Machine-learning estimates, not calculations

Formula, Theory, Remark, Work of separation [J/m²]
tetragonal NbGa3(001)/tetragonal Cr5B3(001) interface, ML-predicted r²SCAN+rVV10, -, 5.72
CuAu(101)/wurtzite-type ZnO(11−20) interface, ML-predicted r²SCAN+rVV10, this method failed a lab check: a work of adhesion's change between two substrates, 1.17